Estimated by a model fitted to DFT

* Fm3̄m Al(111) with a Pm3̄n Mo₃Si(100) overlayer: estimated r²SCAN+rVV10 work of separation per unit area 3.9 J m-2
* Cmc21 K2S3(010) on Pna21 ZnSiN2(010): estimated r²SCAN+rVV10 work of separation per unit area 0.8 J m-2
* R3̄m BaSiF₆(112̄0) with a Pmn2₁ Cu₂ZnSiS₄(010) overlayer: estimated r²SCAN+rVV10 work of separation per unit area 0.3 J m-2
* P6/mmm BaAg₅(0001) with a P6₃/mmc Pt₂B(0001) overlayer: estimated r²SCAN+rVV10 work of separation per unit area 2.8 J m-2
* Pm-3m HfIr3(100) on Pnma Ru2Si(001): estimated r²SCAN+rVV10 work of separation per unit area 4.9 J m-2
* Al₃Sc(111) coating on ZrC(110) (rock salt type): estimated r²SCAN+rVV10 (remark: this method has passed no lab check, and failed one on pairs that react) interface separation energy 3.8 J m-2
* Fm3̄m Au(111) with a Fd3̄m YRh₂(100) overlayer: estimated r²SCAN+rVV10 work of separation per unit area 3.1 J m-2
* Pm3̄n W(100) with a Fm3̄m Pb(100) overlayer: estimated r²SCAN+rVV10 work of separation per unit area 2.6 J m-2